Estimates from a network trained on simulations for materials that may not exist (not first-principles results)

Crystal  Theory  Remark  Barrier height ΦBn [eV]
I-42d CuGaSe2(110) contacted by Fm-3m Au(111)  ML-r2SCAN+rVV10 with HSE06 band edges  this method failed a lab check  0.6
I4/mmm TaNi2(001) on I41/amd TiO2(112)  ML-r2SCAN+rVV10 with HSE06 band edges  this method failed a lab check  0.3
P-4m2 HgCdTe2(100) [zincblende (110)] contacted by Im-3m W(110)  ML-r2SCAN+rVV10 with HSE06 band edges  this method failed a lab check  -0.6
R-3 MgTiO3(0001) contacted by Fm-3m Au(110)  ML-r2SCAN+rVV10 with HSE06 band edges  this method failed a lab check  2.3
P-3m1 Ti2O(0001) on I4/m Ga2Te5(100), fit 2  ML-r2SCAN+rVV10 with HSE06 band edges  this method failed a lab check  1.0
P4mm PbTiO3(100) contacted by P4/mmm MnPt(101)  ML-r2SCAN+rVV10 with HSE06 band edges  this method failed a lab check  0.5
I-42d CuAlTe2(001) contacted by Fm-3m LaBi(100)  ML-r2SCAN+rVV10 with HSE06 band edges  this method failed a lab check  1.1
Pnma SrSnO3(001) contacted by P63/mcm Zr5Ge3(10-10), lattice match 2  ML-r2SCAN+rVV10 with HSE06 band edges  this method failed a lab check  -0.2
P21/c Ba3As14(010) contacted by I4/mmm Pt2Si(101)  ML-r2SCAN+rVV10 with HSE06 band edges  this method failed a lab check  0.9
Immm RbO(011) contacted by I4/mmm MoSi2(001)  ML-r2SCAN+rVV10 with HSE06 band edges  this method failed a lab check  2.7
Fm-3m Ag(110) on Fm-3m YN(100)  ML-r2SCAN+rVV10 with HSE06 band edges  this method failed a lab check  -0.1
P-3m1 La2O2S(01-11) contacted by P-31m Ta2N(10-10)  ML-r2SCAN+rVV10 with HSE06 band edges  this method failed a lab check  0.9
Fm-3m Al(110) on P-3m1 AgScSe2(10-12)  ML-r2SCAN+rVV10 with HSE06 band edges  this method failed a lab check  0.5
C2/m TiO(20-1) on Fm-3m SrS(100), fit 2  ML-r2SCAN+rVV10 with HSE06 band edges  this method failed a lab check  0.4
I4/mmm WSi2(110) on R-3c Al2O3(0001)  ML-r2SCAN+rVV10 with HSE06 band edges  this method failed a lab check  4.5
P-62m TaN(11-20) on P42/mnm GeO2(100)  ML-r2SCAN+rVV10 with HSE06 band edges  this method failed a lab check  0.8
I4/mmm Ba2ZrO4(001) contacted by P4/mbm Nb3B2(100)  ML-r2SCAN+rVV10 with HSE06 band edges  this method failed a lab check  0.5
Fd-3m PrPt2(111) on Pnnm InS(010)  ML-r2SCAN+rVV10 with HSE06 band edges  this method failed a lab check; 4f levels left out  0.9
P6322 Ni3N(10-11) on C2/c Ta2O5(100)  ML-r2SCAN+rVV10 with HSE06 band edges  this method failed a lab check  0.8
P63/mmc Ru(10-11) on Fm-3m BaS(100), fit 2  ML-r2SCAN+rVV10 with HSE06 band edges  this method failed a lab check  0.4
Fm-3m CaSe(100) contacted by Pm-3m BaNbO3(110), lattice match 2  ML-r2SCAN+rVV10 with HSE06 band edges  this method failed a lab check  0.9
Pm-3n V3Sb(111) on Fm-3m CdO(100), fit 2  ML-r2SCAN+rVV10 with HSE06 band edges  this method failed a lab check  -1.1
P63mc AlN(10-10) contacted by Pbam Y4C5(100)  ML-r2SCAN+rVV10 with HSE06 band edges  this method failed a lab check  2.4
P63/mmc YCuO2(10-10) contacted by Im-3m Cs(100)  ML-r2SCAN+rVV10 with HSE06 band edges  this method failed a lab check  0.6